Estimates, from a fitted model

# ML-estimated cell parameter c [Å]; ML-estimated polycrystalline shear modulus [GPa]; ML-estimated heat of formation [eV/at.]
Al6Dy2Ge4Au (space group R-3m) is 33.16 41.4 -0.51
RbYbP4Ru4 (space group P4/mmm) is 12.30 45.4 -0.85
LuRu4Pt8 (space group I4/mmm) is 9.10 107 -0.20
Zn3(LaO3)As (space group P6_3/mmc) is 10.99 45.7 -1.92
BaSmAgP2 (space group P-3m1) is 9.09 38.3 -1.17
Nd2TaO2 (space group I4/mmm) is 11.48 60 -2.37
MnH7P3NO6 (space group P63) is 9.26 16.2 -1.38
TlInTe1.7S0.3 (space group I4/mcm) is 8.84 13.9 -0.42
Zr1.98As0.02Cu (space group I4/mmm) is 12.96 42.7 -0.13
Zr5LiSb3 (space group P6_3/mcm) is 5.35 60 -0.84
Nb20.4Ru5.7Ge3.744Si0.156 (space group P4_2/mnm) is 4.375 100 -0.35
YbHoAg (space group P-62m) is 5.74 17.3 -0.28
Ba2LiSi2Co (space group P4/nmm) is 8.45 20.6 -0.46
CsBa2Cu2F9 (space group R-3m) is 14.63 19.5 -3.06
Sr4Nd4Zn3PtO15 (space group P6_3mc) is 6.64 56 -2.84
LaVGe (space group P6_3/mmc) is 7.91 38.5 -0.63